Crystal & Symmetry & Theory & Remark & Result \\
\hline
P63/mmc Al5C3N(0001) on Fm-3m Cu(111), fit 2 & - & ML-r2SCAN+rVV10 & this method failed a lab check & work per unit area to separate the interface into two free surfaces 1.57 J/m² \\
Nb$_2$CS$_2$–monolayer GeS interface & - & ML-r2SCAN+rVV10 with HSE06 band edges & this method failed a lab check & Schottky barrier Φ$_n$ 2.15 eV \\
(110) Sc$_4$BiS$_3$ surface & Cmmm, No. 65 & ML-r²SCAN & - & work function 4.01 eV \\
amorphous 37Al$_2$O$_3$–34.2SiO$_2$–28.8TiO$_2$ (mol%) & - & ML-r²SCAN & a learned potential made the glass & estimated electronic band gap taking tail states into account 3.13 eV \\